a LiGa(110)/MgI2(0001) junction was studied in ML-r²SCAN+rVV10 (remark: this method failed a lab check), where its work of separation equals 0.21 J/m^2.
an YSF(0001)/Li3As(0001) junction was studied in ML-r²SCAN+rVV10 (remark: this method failed a lab check), where its work of separation equals 1.07 J/m^2.
Pm-3m TiIr3(110) on P-62m TaN(10-11) was studied in ML-r²SCAN+rVV10 (remark: this method failed a lab check), where its work of separation equals 4.09 J/m^2.
Within ML-r²SCAN+rVV10, a CoAl(110)/TaN(11-20) [P-6m2] junction (remark: this method failed a lab check) is found to have a work of separation of 3.77 J/m^2.
Within ML-r²SCAN+rVV10, a LaCuO2(01-12)/rhombohedral Al2O3(11-23) junction (remark: this method failed a lab check) is found to have a work of separation of 1.70 J/m^2.
a Pt(111)/PtAs2(100) junction was studied in ML-r²SCAN+rVV10 (remark: this method failed a lab check), where its work of separation equals 2.91 J/m^2.
Within ML-r²SCAN+rVV10, Im-3m Na(110) on Ama2 Sr2SnS4(010) (remark: this method failed a lab check) is found to have a work of separation of 0.84 J/m^2.
a ZrSi(010)/Cu(111) junction was studied in ML-r²SCAN+rVV10 (remark: this method failed a lab check), where its work of separation equals 3.01 J/m^2.